The ML-estimated transverse sound velocity of Si₃Pt₅ is on the order of 2.2 km/s.